Estimated by a model fitted to DFT

With surrogate r2SCAN meta-GGA, we obtain for diffusion of the S_O-Va_O complex in lithium tantalate (R3c) (rhombohedral, q=+2) a migration barrier of 2.05 eV.
With ML-predicted r2SCAN meta-GGA, we obtain for Lu migration by the vacancy mechanism in Ga2O3 (C2/m) (β-phase, on Ga's site, paired with a vacancy of Ga, charge -3) a migration barrier of 2.12 eV.
Calculations on Si migration by the interstitial mechanism in In2O3 (Ia-3) (bixbyite, charge 0) with surrogate r2SCAN meta-GGA yield a migration barrier of 1.53 eV.
With surrogate HSE06 hybrid DFT, we obtain for diffusion of the Zr_B-Va_B complex in boron arsenide (F-43m) (zinc-blende, q=0) a migration barrier of 3.97 eV.